Neural-network predictions for real and hypothetical materials (not simulated directly).

Mn4FeB5 (Pnma), (100) surface by ML-r²SCAN => work function 4.28 eV